Estimates, from a fitted model

For each compound: ML-estimated bandgap [eV]; ML-estimated formation enthalpy [eV atom⁻¹]; ML-estimated thermal conductivity [W/(m K)]; ML-estimated highest zone-center phonon frequency [cm⁻¹]; ML-estimated Debye temperature Θ_D [kelvins]
Li2CdSn0.92Ge0.08S4: 2.9 -0.99 3.2 410 277
Tb2Br3N: 3.0 -2.12 1.6 410 183
I1 Nb3 O11 Se2: 2.8 -1.97 1.8 930 318
Zn0.3Cd0.7InGaTeSe3: 1.9 -0.65 1.3 250 203
Ni0.95Fe0.05O: 3.7 -1.27 17 470 588
Eu0.08Ba0.92BiTe3: 0.37 -0.92 0.61 140 157
Al4 S1 Sb4 Zn1: 1.4 -0.40 6.0 410 282
Cd0.57Mn0.43Te: 1.9 -0.50 1.5 180 157
Br6 K1 Na1 Sn1: 2.9 -1.33 0.61 230 131
C0.92N0.08: 2.1 0.06 68 1800 955
Ba2 In2 Li1 Nd1 Se7: 2.2 -1.59 0.58 310 200
Ge1 Se3 Tl3: 1.4 -0.39 0.34 240 114
Cu2 Ge1 O4 Sr1: 2.3 -1.78 2.0 770 347
cubic Y0.5Tb0.5O1.4H0.2 [Fm-3m, cubic]: 4.7 -3.60 1.9 930 424
rhombohedral Cr1 Cs6 O6 [R-3, rhombohedral]: 2.0 -1.76 0.70 750 142
monoclinic Cr2 Er1 Li1 O8 [P2_1/m, monoclinic]: 2.6 -2.34 3.3 970 383
Ta0.27Hf0.5N0.5O1.73: 3.1 -2.72 3.0 1100 393
Al1 Ba1 Cs1 Ge1 Se5: 2.6 -1.29 0.60 390 178
Pd0.04H1.96: 10.6 0.12 3.4 3800 153
RbErTe2: 2.4 -1.56 1.6 150 175
Au1 Rb1 Se3 Sn1: 1.8 -0.62 0.48 250 130
CaTiN1.92O0.08: 1.7 -1.64 6.7 860 520
Ca2 Hg1 Te4 Zn1: 1.3 -1.02 0.57 210 171
As1 S2 Sb1 Te1: 1.1 -0.19 0.78 310 193
Eu5Si2P6 [Pbam]: 0.9 -1.17 2.1 440 277
Ge2 O5 Sb2: 2.2 -1.49 4.1 740 311
S9 Sr3 Ta2: 1.8 -1.62 0.9 430 247
Cu1 O4 Rb2 V1: 2.0 -1.99 1.5 890 266
Ga1.4Sc0.6O3: 5.0 -2.77 9 760 598
Ga0.05B0.95N: 5.6 -1.27 66 1300 1229
I3 La4 N1 S3: 3.2 -2.18 1.0 490 187
cubic Cs2AgBiBr4.74I1.26 [Fm-3m, cubic]: 2.2 -1.20 0.32 170 131